About these data: all values are estimated by a machine-learned model of the named method and are neither calculated nor measured. Some random noise has been added.

In this work, the bulk-to-interface transfer energy (dopant energy at the best interface site minus that in the semiconductor) for the Zr2Si/Si(111) heterointerface hosting one F atom in an interstitial position (remark: an idealized interface) at the estimated r2SCAN level is -2.0 eV.
Checked the estimated r2SCAN energy of segregation (dopant at the optimal interface site minus dopant in the semiconductor) for NbIr on SiGe(001) with Mg on the Si sublattice at the interface (remark: an idealized interface) and got about -2.5 eV.
Applied to one Be atom in place of a host Si atom where HfGe (FeB type) meets Si(110) (remark: an idealized interface), estimated r2SCAN gives the interface segregation energy as -2.37 eV.
The estimated r2SCAN best-site segregation energy for a single In atom replacing Si at the buried interface of IrSn-covered Si(001) (remark: an idealized interface) is -1.6 eV.
Note that the estimated r2SCAN segregation energy (minimum dopant energy over interface sites minus its energy within the semiconductor) for the H interstitial at the boundary between SiGe(110) and a film of V3Si (A15) (remark: an idealized interface) is -1.20 eV.
Estimated r2SCAN puts the segregation energy (minimum dopant energy over interface sites minus its energy within the semiconductor) for an interface between Ca5Si3 and Ge(111) containing substitutional In (remark: an idealized interface) at about -0.8 eV.
Checked the estimated r2SCAN segregation energy per dopant atom for substitutional Mg on the Si site at the YNi (relaxed from COD 2106095)/Si(001) interface (remark: an idealized interface) and got about -2.5 eV.
Result for a substitutional In atom at the buried interface of Zr3In (relaxed from COD 1539279)-covered Si(001) (remark: an idealized interface), estimated r2SCAN level, segregation energy (negative when the best interface site is more stable than a site inside the semiconductor): about -1.6 eV.
If estimated r2SCAN is used for interstitial Sc at the junction of La and Si(110) (remark: an idealized interface), the resulting energy of segregation (dopant at the optimal interface site minus dopant in the semiconductor) is -1.8 eV.
Going by estimated r2SCAN, the bulk-to-interface segregation energy for a single Te atom replacing Si in the interfacial region of Os (hcp)/SiGe(001) (remark: an idealized interface) should be -1.56 eV.
Applied to interstitial Zn placed at the ZrSi2-on-SiGe(001) interface (remark: an idealized interface), estimated r2SCAN gives the interfacial segregation energy (energy at the preferred interface site, taking the semiconductor interior as zero) as about -1.8 eV.
For Bi substituting for Ge at the interface of TaGe2 on Ge(111) (remark: an idealized interface), estimated r2SCAN gives the segregation energy (minimum dopant energy over interface sites minus its energy within the semiconductor) as about -1.4 eV.
If you need the interfacial segregation energy for the Ni_i defect in the interfacial region of amorphous PrYO3/Ge(001) (remark: an idealized interface; a learned potential made the glass), estimated r2SCAN gives about -0.8 eV.
Within estimated r2SCAN, the segregation energy (final minus initial energy as the dopant leaves the semiconductor interior for the best interface site) for an interstitial Ta atom at the interface between VGe2 and Si(110) (remark: an idealized interface) comes to about -2.69 eV.
Within the estimated r2SCAN approximation, the energy of segregation (dopant at the optimal interface site minus dopant in the semiconductor) for a substitutional Bi atom in the interfacial region of HfH2/Si(111) (remark: an idealized interface) takes the value -0.80 eV.
